Machine-learning estimates, not calculations

## monoclinic hafnium oxide, complex formed by a Cu interstitial defect and a Na interstitial defect (Cu_i–Na_i)
surrogate HSE06 results
remark: shallow levels aren't counted
transition level above valence band (+4/+3): 0.45 eV

## 4H-silicon carbide, complex formed by vanadium on the Si site and W on the Si site
estimated HSE06 results
remark: shallow levels aren't counted
transition level above valence band (+3/+2): 0.09 eV